Estimated by a model fitted to DFT

At the ML-estimated r2SCAN+rVV10 level, P-3m1 TiTe2(0001) on Fm-3m PbS(111) (remark: this method failed a lab check: work of separation) shows a work of separation of 0.28 J/m².

According to ML-estimated r2SCAN+rVV10, a Ni$_3$Sn$_4$(100)/Sr$_2$Ru$_3$O$_{10}$(100) stack has a work of separation of 1.68 J/m².

At the ML-estimated r2SCAN+rVV10 level, I-42d AgGaTe2(110) on R-3m RbYS2(10-14) shows a work of separation of 0.43 J/m².

At the ML-estimated r2SCAN+rVV10 level, the interface between Cd(0001) and ZrO$_2$(210) (polar orthorhombic hafnia structure) (remark: this method failed a lab check: a work of adhesion's change between two substrates) shows a work of separation of 0.66 J/m².

At the ML-estimated r2SCAN+rVV10 level, a Ti$_3$AlN(110)/HgCdO$_2$(11$\bar{1}$) stack (remark: this method failed a lab check: work of separation) shows a work of separation of 4.49 J/m².

According to ML-estimated r2SCAN+rVV10, a TiSb$_2$(110)/RbF(100) stack (remark: this method failed a lab check: work of separation) has a work of separation of 0.3 J/m².

At the ML-estimated r2SCAN+rVV10 level, I41md TaP(101) on P63/mmc Ti2AlN(0001) shows a work of separation of 4.46 J/m².

According to ML-estimated r2SCAN+rVV10, a Ti(10$\bar{1}$0)/NbB(010) stack has a work of separation of 4.76 J/m².

At the ML-estimated r2SCAN+rVV10 level, a Sr$_2$Ru$_3$O$_{10}$(100)/TaSi$_2$(0001) stack shows a work of separation of 2.6 J/m².

According to ML-estimated r2SCAN+rVV10, a Mo$_2$C(010)/TbMg(110) stack has a work of separation of 3.27 J/m².

At the ML-estimated r2SCAN+rVV10 level, Cmcm ScGe2(010) on F-43m InP(110) (remark: this method failed a lab check: work of separation) shows a work of separation of 1.35 J/m².

At the ML-estimated r2SCAN+rVV10 level, a CuMnAs(100)/Ag$_3$PS$_4$(010) stack (remark: this method failed a lab check: work of separation) shows a work of separation of 1.49 J/m².

According to ML-estimated r2SCAN+rVV10, a Hf(10$\bar{1}$1)/YB$_2$(11$\bar{2}$0) stack has a work of separation of 3.56 J/m².

At the ML-estimated r2SCAN+rVV10 level, a TiB$_2$(10$\bar{1}$2)/BaBiO$_3$(10$\bar{1}$) stack (remark: this method failed a lab check: work of separation) shows a work of separation of 4.27 J/m².

According to ML-estimated r2SCAN+rVV10, an IrO$_2$(100)/PrN(100) stack (remark: this method failed a lab check: work of separation) has a work of separation of 2.46 J/m².

At the ML-estimated r2SCAN+rVV10 level, a Zr$_5$Te$_6$(11$\bar{2}$0)/ThRh$_3$(110) stack shows a work of separation of 3.54 J/m².

According to ML-estimated r2SCAN+rVV10, F-43m YPtSb(100) on P4/nmm AgLaOS(001) has a work of separation of 1.74 J/m².

According to ML-estimated r2SCAN+rVV10, a Fe(110)/Ba$_3$SnO(110) stack has a work of separation of 1.11 J/m².

At the ML-estimated r2SCAN+rVV10 level, Fm-3m MgO(100) on P-421m BaS3(001) shows a work of separation of 0.32 J/m².

At the ML-estimated r2SCAN+rVV10 level, C2/m NbSb2(20-1) on I4/mmm NbPd3(112) shows a work of separation of 2.64 J/m².

According to ML-estimated r2SCAN+rVV10, a SrBiO$_3$(10$\bar{1}$)/InP(110) stack has a work of separation of 1.99 J/m².

At the ML-estimated r2SCAN+rVV10 level, a Cu$_2$SnTe$_3$(010)/Y$_3$TaO$_7$(100) stack (remark: this method failed a lab check: work of separation) shows a work of separation of 0.76 J/m².

At the ML-estimated r2SCAN+rVV10 level, a MgAu(111)/cubic ZnS(110) stack (remark: this method failed a lab check: work of separation) shows a work of separation of 0.87 J/m².

According to ML-estimated r2SCAN+rVV10, Pm-3m Ti3AlN(110) on C2/c Li3TaO4(001) (remark: this method failed a lab check: work of separation) has a work of separation of 2.78 J/m².

According to ML-estimated r2SCAN+rVV10, a Lu(10$\bar{1}$1)/Ba$_2$PCl(01$\bar{1}$2) stack (remark: this method failed a lab check: work of separation) has a work of separation of 0.83 J/m².

At the ML-estimated r2SCAN+rVV10 level, the interface between NiAl(110) and Mo$_2$B(101) (CuAl2 structure) (remark: this method has passed no lab check, and failed one on pairs that react) shows a work of separation of 3.67 J/m².

At the ML-estimated r2SCAN+rVV10 level, I4/mcm Mo5Ge3(100) on P2/c ScNbO4(010) (remark: this method failed a lab check: work of separation) shows a work of separation of 1.33 J/m².

At the ML-estimated r2SCAN+rVV10 level, a Ta$_3$S$_2$(010)/Ta$_2$C(0001) stack shows a work of separation of 2.14 J/m².

According to ML-estimated r2SCAN+rVV10, a LaZn(110)/LuMg(111) stack has a work of separation of 1.87 J/m².

According to ML-estimated r2SCAN+rVV10, I4/mcm Ba3TiS5(001) on Fm-3m Ar(100) has a work of separation of 0.11 J/m².

According to ML-estimated r2SCAN+rVV10, Fm-3m TbAs(100) on I4/mmm Cs2HgO2(110) (remark: this method failed a lab check: work of separation) has a work of separation of 0.72 J/m².

At the ML-estimated r2SCAN+rVV10 level, Pm-3m ScPd3(100) on Im-3 IrP3(100) (remark: this method failed a lab check: work of separation) shows a work of separation of 3.68 J/m².